Machine-learning estimates, not calculations

hexagonal LaCu2(0001)/hexagonal BaAgP(11-20) junction
functional: ML-estimated r2SCAN+rVV10
remark: this method failed a lab check: work of separation
ideal work of separation (W_sep): 1.89 J/m^2

cubic TiN(100)/B2 HoMg(100) junction
functional: ML-estimated r2SCAN+rVV10
ideal work of separation (W_sep): 1.99 J/m^2

Pt3Sn(111) on VSi-ended V3Si(001) (A15 structure)
functional: ML-estimated r2SCAN+rVV10
remark: this method has passed no lab check, and failed one on pairs that react
separation work: 4.02 J/m^2

hexagonal Si3N4(10-10)/trigonal CaMg2As2(0001) junction
functional: ML-estimated r2SCAN+rVV10
ideal work of separation (W_sep): 2.14 J/m^2

C15 YPt2(110)/cubic Cu3Au(100) junction
functional: ML-estimated r2SCAN+rVV10
ideal work of separation (W_sep): 3.19 J/m^2

Immm Nb3B4(001) on P63/mmc Ru(10-10)
functional: ML-estimated r2SCAN+rVV10
ideal work of separation (W_sep): 5.32 J/m^2

body-centered tetragonal In(110)/trigonal MgO2H2(0001) junction
functional: ML-estimated r2SCAN+rVV10
remark: this method failed a lab check: work of separation
ideal work of separation (W_sep): 0.31 J/m^2

orthorhombic Sr2Nb2O7(010)/orthorhombic Ag2SO4(011) junction
functional: ML-estimated r2SCAN+rVV10
ideal work of separation (W_sep): 0.84 J/m^2

B27-TiB(001)/B2 HoRh(100) junction
functional: ML-estimated r2SCAN+rVV10
ideal work of separation (W_sep): 4.83 J/m^2

hexagonal Cr2AlC(0001)/tetragonal V3B2(110) junction
functional: ML-estimated r2SCAN+rVV10
ideal work of separation (W_sep): 5.76 J/m^2

β′-TaRu(101)/tetragonal LaCuOS(001) junction
functional: ML-estimated r2SCAN+rVV10
remark: this method failed a lab check: work of separation
ideal work of separation (W_sep): 2.43 J/m^2

hexagonal MnAs(10-10)/anti-ThCr2Si2-type Gd2BiO2(001) junction
functional: ML-estimated r2SCAN+rVV10
ideal work of separation (W_sep): 2.19 J/m^2